Rough figures, taken from calculations and perturbed at random

1. MgO (Fm-3m), Li on Mg's site next to interstitial H: approximate DFT-HSE06 binding energy of the complex (energy cost of separating the pair) for neutral pair from neutral constituents 5.87 eV
2. alpha-quartz silicon dioxide, Ge-As pair (Ge$_{\mathrm{Si}}$–As$_{\mathrm{Si}}$): approximate DFT-HSE06 binding energy of the complex (energy cost of separating the pair) for p-type limit, E$_{F}$ = E$_{v}$ 0.03 eV
3. cubic calcium difluoride, vacancy-La pair (V$_{\mathrm{F}}$–La$_{\mathrm{Ca}}$): approximate DFT-HSE06 (remark: La_Ca–v_F(+2) is lower with its parts further apart) binding energy of the complex (energy cost of separating the pair) for La$_{\mathrm{Ca}}^{+1}$ + V$_{\mathrm{F}}^{+1}$ -> (La$_{\mathrm{Ca}}$–V$_{\mathrm{F}}$)$^{+2}$ -0.7 eV
4. 2H-tungsten(IV) selenide, O-Nb pair (O$_{\mathrm{Se}}$–Nb$_{\mathrm{W}}$): approximate DFT-HSE06 binding energy of the complex (energy cost of separating the pair) for E$_{F}$ = E$_{v}$ + E$_{g}$/2 0.01 eV
5. quartz-type germanium oxide, Si-Hf pair (Si$_{\mathrm{Ge}}$–Hf$_{\mathrm{Ge}}$): approximate DFT-HSE06 binding energy of the complex (energy cost of separating the pair) for neutral pair from neutral constituents 0.31 eV
6. B3 aluminium arsenide, H-vacancy pair (H$_{\mathrm{i}}$–V$_{\mathrm{Al}}$): approximate DFT-HSE06 (remark: v_Al–H_i can rearrange into a lower defect; v_Al can rearrange into a lower defect) binding energy of the complex (energy cost of separating the pair) for V$_{\mathrm{Al}}^{-2}$ + H$_{\mathrm{i}}^{+1}$ -> (V$_{\mathrm{Al}}$–H$_{\mathrm{i}}$)$^{-1}$ 2.21 eV
7. elemental silicon-I, P-Au pair (P$_{\mathrm{Si}}$–Au$_{\mathrm{Si}}$): approximate DFT-HSE06 binding energy of the complex (energy cost of separating the pair) for n-type limit, E$_{F}$ = E$_{c}$ 1.2 eV
8. zinc blende cadmium(II) telluride, vacancy-In pair (V$_{\mathrm{Te}}$–In$_{\mathrm{Cd}}$): approximate DFT-HSE06 binding energy of the complex (energy cost of separating the pair) for In$_{\mathrm{Cd}}^{+1}$ + V$_{\mathrm{Te}}^{0}$ + 2 e⁻ -> (In$_{\mathrm{Cd}}$–V$_{\mathrm{Te}}$)$^{-1}$ 0.84 eV
9. monoclinic hafnium dioxide, H-Sc pair (H$_{\mathrm{i}}$–Sc$_{\mathrm{Hf}}$): approximate DFT-HSE06 binding energy of the complex (energy cost of separating the pair) for Sc$_{\mathrm{Hf}}^{-1}$ + H$_{\mathrm{i}}^{+1}$ -> (Sc$_{\mathrm{Hf}}$–H$_{\mathrm{i}}$)$^{0}$ 0.46 eV
10. wurtzite aluminium nitride (P6$_{3}$mc, #186), Si-O pair (Si$_{\mathrm{Al}}$–O$_{\mathrm{N}}$): approximate DFT-HSE06 binding energy of the complex (energy cost of separating the pair) for neutral pair from neutral constituents 2.25 eV
11. anatase titania (I4$_{1}$/amd, #141), N-F pair (N$_{\mathrm{O}}$–F$_{\mathrm{O}}$): approximate DFT-HSE06 binding energy of the complex (energy cost of separating the pair) for neutral pair from neutral constituents 2.44 eV
12. bixbyite In2O3 (Ia-3), C on O's site next to C on O's site: approximate DFT-HSE06 (remark: a level of C_O–C_O may be missing) binding energy of the complex (energy cost of separating the pair) for C$_{\mathrm{O}}^{+2}$ + C$_{\mathrm{O}}^{+2}$ -> (C$_{\mathrm{O}}$–C$_{\mathrm{O}}$)$^{+4}$ 2.63 eV
13. 4H-carborundum (P6$_{3}$mc, #186), P-B pair (P$_{\mathrm{Si}}$–B$_{\mathrm{C}}$): approximate DFT-HSE06 binding energy of the complex (energy cost of separating the pair) for p-type limit, E$_{F}$ = E$_{v}$ 0.32 eV
14. monoclinic ZrO2 (P21/c), Ca on Zr's site next to F on O's site: approximate DFT-HSE06 binding energy of the complex (energy cost of separating the pair) for E$_{F}$ = E$_{v}$ + E$_{g}$/2 0.69 eV
15. C (Fd-3m), Be on C's site next to a vacancy of C: approximate DFT-HSE06 binding energy of the complex (energy cost of separating the pair) for Be$_{\mathrm{C}}^{-1}$ + V$_{\mathrm{C}}^{0}$ -> (Be$_{\mathrm{C}}$–V$_{\mathrm{C}}$)$^{-1}$ 4.36 eV
16. wurtzite gallium(III) nitride, H-Mn pair (H$_{\mathrm{i}}$–Mn$_{\mathrm{Ga}}$): approximate DFT-HSE06 binding energy of the complex (energy cost of separating the pair) for E$_{F}$ = E$_{v}$ + E$_{g}$/2 0.94 eV
17. rhombohedral perovskite lanthanum aluminum oxide, vacancy-Sr pair (V$_{\mathrm{La}}$–Sr$_{\mathrm{La}}$): approximate DFT-HSE06 binding energy of the complex (energy cost of separating the pair) for Sr$_{\mathrm{La}}^{-1}$ + V$_{\mathrm{La}}^{-3}$ -> (Sr$_{\mathrm{La}}$–V$_{\mathrm{La}}$)$^{-4}$ -0.48 eV
18. zinc blende ZnS, vacancy-Na pair (V$_{\mathrm{S}}$–Na$_{\mathrm{Zn}}$): approximate DFT-HSE06 binding energy of the complex (energy cost of separating the pair) for E$_{F}$ = E$_{v}$ + E$_{g}$/2 0.5 eV
19. c-boron monoarsenide, H-vacancy pair (H$_{\mathrm{i}}$–V$_{\mathrm{As}}$): approximate DFT-HSE06 (remark: v_As–H_i(0) can rearrange into a lower defect; v_As–H_i can rearrange into a lower defect; v_As(0) can rearrange into a lower defect) binding energy of the complex (energy cost of separating the pair) for V$_{\mathrm{As}}^{0}$ + H$_{\mathrm{i}}^{0}$ -> (V$_{\mathrm{As}}$–H$_{\mathrm{i}}$)$^{0}$ 3.77 eV
20. A-type lanthanum(III) oxide, Hf-Ge pair (Hf$_{\mathrm{La}}$–Ge$_{\mathrm{La}}$): approximate DFT-HSE06 (remark: the host may rearrange around Ge_La–Hf_La(0)) binding energy of the complex (energy cost of separating the pair) for Ge$_{\mathrm{La}}^{-1}$ + Hf$_{\mathrm{La}}^{+1}$ -> (Ge$_{\mathrm{La}}$–Hf$_{\mathrm{La}}$)$^{0}$ 0.09 eV
21. HfZrO$_{4}$ (hafnium zirconate) (Pc, #7), H-Ga pair (H$_{\mathrm{i}}$–Ga$_{\mathrm{Hf}}$), an ordered alloy: approximate DFT-HSE06 binding energy of the complex (energy cost of separating the pair) for Ga$_{\mathrm{Hf}}^{0}$ + H$_{\mathrm{i}}^{+1}$ -> (Ga$_{\mathrm{Hf}}$–H$_{\mathrm{i}}$)$^{+1}$ 0.44 eV
22. HfSiO$_{4}$ (hafnium orthosilicate) (I4$_{1}$/amd, #141), Si-La pair (Si$_{\mathrm{Hf}}$–La$_{\mathrm{Hf}}$): approximate DFT-HSE06 (remark: the host may rearrange around La_Hf–Si_Hf(+1)) binding energy of the complex (energy cost of separating the pair) for La$_{\mathrm{Hf}}^{0}$ + Si$_{\mathrm{Hf}}^{+1}$ -> (La$_{\mathrm{Hf}}$–Si$_{\mathrm{Hf}}$)$^{+1}$ 0.87 eV
23. InGaZnO$_{4}$ (indium gallium zinc oxide) (P2/m, #10), vacancy-Sn pair (V$_{\mathrm{Ga}}$–Sn$_{\mathrm{Ga}}$), an ordered alloy: approximate DFT-HSE06 (remark: the host may rearrange around Sn_Ga–v_Ga(+1); the host may rearrange around v_Ga(0); v_Ga can rearrange into a lower defect) binding energy of the complex (energy cost of separating the pair) for Sn$_{\mathrm{Ga}}^{+1}$ + V$_{\mathrm{Ga}}^{0}$ -> (Sn$_{\mathrm{Ga}}$–V$_{\mathrm{Ga}}$)$^{+1}$ 0.51 eV
24. zinc blende boron nitride, Mg-Be pair (Mg$_{\mathrm{B}}$–Be$_{\mathrm{B}}$): approximate DFT-HSE06 binding energy of the complex (energy cost of separating the pair) for neutral pair from neutral constituents 1.4 eV
25. antiferrodistortive strontium titanium oxide, H-vacancy pair (H$_{\mathrm{i}}$–V$_{\mathrm{Ti}}$): approximate DFT-HSE06 (remark: sensitive to the host's soft mode; the perfect host can distort, which the reference lacks; the host may rearrange around v_Ti–H_i(0); the host may rearrange around v_Ti(0); v_Ti can rearrange into a lower defect) binding energy of the complex (energy cost of separating the pair) for neutral pair from neutral constituents 3.25 eV
26. diamond-cubic Ge (Fd-3m), Bi on Ge's site next to S on Ge's site: approximate DFT-HSE06 binding energy of the complex (energy cost of separating the pair) for Bi$_{\mathrm{Ge}}^{+1}$ + S$_{\mathrm{Ge}}^{0}$ -> (Bi$_{\mathrm{Ge}}$–S$_{\mathrm{Ge}}$)$^{+1}$ 0.91 eV
27. alpha-aluminium oxide (R$\bar{3}$c, #167), vacancy-C pair (V$_{\mathrm{O}}$–C$_{\mathrm{Al}}$): approximate DFT-HSE06 (remark: C_Al–v_O(-4) can rearrange into a lower defect; C_Al–v_O(-4) may not be converged; C_Al–v_O can rearrange into a lower defect; the host may rearrange around C_Al–v_O(-4); the host may rearrange around C_Al(-3)) binding energy of the complex (energy cost of separating the pair) for C$_{\mathrm{Al}}^{-3}$ + V$_{\mathrm{O}}^{-1}$ -> (C$_{\mathrm{Al}}$–V$_{\mathrm{O}}$)$^{-4}$ 2.09 eV
28. beta-trisilicon tetranitride, P-B pair (P$_{\mathrm{Si}}$–B$_{\mathrm{Si}}$): approximate DFT-HSE06 binding energy of the complex (energy cost of separating the pair) for B$_{\mathrm{Si}}^{-1}$ + P$_{\mathrm{Si}}^{+1}$ -> (B$_{\mathrm{Si}}$–P$_{\mathrm{Si}}$)$^{0}$ 0.22 eV
29. zinc blende ZnTe, vacancy-Cl pair (V$_{\mathrm{Zn}}$–Cl$_{\mathrm{Te}}$): approximate DFT-HSE06 binding energy of the complex (energy cost of separating the pair) for Cl$_{\mathrm{Te}}^{+1}$ + V$_{\mathrm{Zn}}^{-1}$ -> (Cl$_{\mathrm{Te}}$–V$_{\mathrm{Zn}}$)$^{0}$ 1.31 eV
30. cubic gallium(III) phosphide, O-Mg pair (O$_{\mathrm{P}}$–Mg$_{\mathrm{Ga}}$): approximate DFT-HSE06 binding energy of the complex (energy cost of separating the pair) for Mg$_{\mathrm{Ga}}^{-1}$ + O$_{\mathrm{P}}^{0}$ -> (Mg$_{\mathrm{Ga}}$–O$_{\mathrm{P}}$)$^{-1}$ 1.79 eV
31. zinc-blende SiGe (F-43m), B on Ge's site next to P on Ge's site, an ordered alloy: approximate DFT-HSE06 binding energy of the complex (energy cost of separating the pair) for B$_{\mathrm{Ge}}^{-1}$ + P$_{\mathrm{Ge}}^{+1}$ -> (B$_{\mathrm{Ge}}$–P$_{\mathrm{Ge}}$)$^{0}$ 0.11 eV
32. zinc blende indium(III) phosphide (F$\bar{4}$3m, #216), Sn-Se pair (Sn$_{\mathrm{In}}$–Se$_{\mathrm{P}}$): approximate DFT-HSE06 binding energy of the complex (energy cost of separating the pair) for Se$_{\mathrm{P}}^{+1}$ + Sn$_{\mathrm{In}}^{+1}$ + e⁻ -> (Se$_{\mathrm{P}}$–Sn$_{\mathrm{In}}$)$^{+1}$ -0.22 eV